Estimates, from a fitted model

The ML-estimated static dielectric constant of Pnma PrEuO3 lies near 21. Re: ML-estimated low-frequency dielectric constant of Ca3ZnSb2O9
It's 19.6.